Estimated by a model fitted to DFT

estimated HSE06 hybrid DFT predicts that the Cl(C)-Sn(C) associate in C [#227] (remark: shallow levels aren't counted) has a (-/2-) charge transition level above the VBM of 4.68 eV.
surrogate HSE06 hybrid DFT predicts that the F(O)-Ga(Ti) associate in antiferrodistortive SrTiO3 (remark: shallow levels aren't counted) has a (+/0) charge transition level above the VBM of 0.38 eV.
estimated HSE06 hybrid DFT gives the La(Hf)-N(i) associate in monoclinic HfO2 (remark: shallow levels aren't counted) a (-/2-) charge transition level above the VBM of 2.87 eV.
estimated HSE06 hybrid DFT gives the Ta(Zr)-Cl(i) associate in monoclinic ZrO2 (remark: shallow levels aren't counted) a (2+/+) charge transition level above the VBM of 2.19 eV.
estimated HSE06 hybrid DFT predicts that the Al(Si)-Re(Si) associate in β-Si3N4 [#176] (remark: shallow levels aren't counted) has a (-/2-) charge transition level above the VBM of 4.67 eV.
ML-estimated HSE06 hybrid DFT predicts that the Mo(Ga)-Ga(i) associate in monoclinic Ga2O3 (remark: shallow levels aren't counted) has a (4+/3+) charge transition level above the VBM of 1.75 eV.
ML-predicted HSE06 hybrid DFT gives Sc on Zr's site next to interstitial Be in HfZrO4 [Pc] (an ordered alloy) (remark: shallow levels aren't counted) a (-/3-) charge transition level above the VBM of 5.44 eV.
ML-estimated HSE06 hybrid DFT predicts that the F(As)-Ga(As) associate in zinc-blende GaAs [#216] (remark: shallow levels aren't counted) has a (2+/+) charge transition level above the VBM of 0.03 eV.
estimated HSE06 hybrid DFT predicts that the Ag(Ge)-Te(Ge) associate in diamond-cubic Ge (remark: shallow levels aren't counted) has a (0/-) charge transition level above the VBM of 0.74 eV.
surrogate HSE06 hybrid DFT gives Cl in an interstitial position neighboring vanadium in an interstitial position in B4 ZnO (remark: shallow levels aren't counted) a (4+/3+) charge transition level above the VBM of 0.78 eV.
ML-HSE06 hybrid DFT predicts that C on As's site next to Mg on Al's site in zinc-blende AlAs [F-43m] (remark: shallow levels aren't counted) has a (-/2-) charge transition level above the VBM of 0.2 eV.
ML-estimated HSE06 hybrid DFT predicts that the K(Y)-Sc(Y) associate in bixbyite Y2O3 (remark: shallow levels aren't counted) has a (0/-) charge transition level above the VBM of 1.31 eV.
surrogate HSE06 hybrid DFT gives the Al(Si)-Cu(i) associate in hafnon (HfSiO4) (remark: shallow levels aren't counted) a (+/0) charge transition level above the VBM of 2.81 eV.
ML-HSE06 hybrid DFT gives the Sc(B)-Si(As) associate in c-BAs (remark: shallow levels aren't counted) a (0/-) charge transition level above the VBM of 0.29 eV.
surrogate HSE06 hybrid DFT gives the Se(O)-H(i) associate in theta-Al2O3 (remark: shallow levels aren't counted) a (+/-) charge transition level above the VBM of 4.41 eV.
ML-estimated HSE06 hybrid DFT gives Ti on Si's site next to interstitial Fe in 4H-SiC [P63mc] (remark: shallow levels aren't counted) a (2+/+) charge transition level above the VBM of 0.46 eV.
estimated HSE06 hybrid DFT gives In on Ga's site next to Re on Ga's site in wurtzite GaN [P63mc] (remark: shallow levels aren't counted) a (+/0) charge transition level above the VBM of 2.54 eV.
ML-predicted HSE06 hybrid DFT predicts that Sb on In's site next to interstitial F in bixbyite In2O3 [Ia-3] (remark: shallow levels aren't counted) has a (2+/+) charge transition level above the VBM of 0.16 eV.
ML-estimated HSE06 hybrid DFT gives the Cl(Si)-S(Si) associate in Si-I (remark: shallow levels aren't counted) a (3+/2+) charge transition level above the VBM of 0.29 eV.
surrogate HSE06 hybrid DFT predicts that the Al(B)-K(i) associate in h-BN [#194] (remark: shallow levels aren't counted) has a (+/-) charge transition level above the VBM of 3.77 eV.
surrogate HSE06 hybrid DFT gives the Be(i)-Na(i) associate in argutite (GeO2) (remark: shallow levels aren't counted) a (3+/+) charge transition level above the VBM of 3.45 eV.
ML-HSE06 hybrid DFT predicts that the C(O)-C(Ti) associate in anatase TiO2 (remark: shallow levels aren't counted) has a (2+/+) charge transition level above the VBM of 3.42 eV.
ML-predicted HSE06 hybrid DFT predicts that the W(Zn)-N(i) associate in cubic ZnS (remark: shallow levels aren't counted) has a (0/-) charge transition level above the VBM of 2.65 eV.
ML-HSE06 hybrid DFT gives the Ta(In)-Cu(i) associate in CuAu-type In0.5Ga0.5As (ordered alloy phase) (remark: shallow levels aren't counted) a (2+/+) charge transition level above the VBM of 0.2 eV.